Rough figures, taken from calculations and perturbed at random.

The (+2/+1) thermodynamic transition level above the valence band edge obtained with approximate HSE06 for a defect pair of Al replacing Hf and Ta replacing Hf (Al_Hf–Ta_Hf) in ordered Hf₀.₅Zr₀.₅O₂ (Pc, ordered alloy) (remark: the host may rearrange around Al_Hf–Ta_Hf(+2)) is about 1.03 eV.
Within approximate PBE0, the (0/-1) thermodynamic transition level above the valence band edge for Zr replacing Al (Zr_Al) in alpha-Al₂O₃ comes to 8.10 eV.
For reference, the approximate HSE06 (0/-2) thermodynamic transition level above the valence band edge for a defect pair of Ca replacing Al and Li replacing Al (Ca_Al–Li_Al) in wurtzite AlN is about 1.85 eV.
At the approximate HSE06 level, the (+2/+1) thermodynamic transition level above the valence band edge for Si on Hf's site next to interstitial H in HfSiO4 (I41/amd) is about 0.81 eV.
Result for a defect pair of Ba replacing Hf and a missing O atom (Ba_Hf–v_O) in m-HfO₂, approximate HSE06 level, (-1/-2) thermodynamic transition level above the valence band edge: about 5.20 eV.
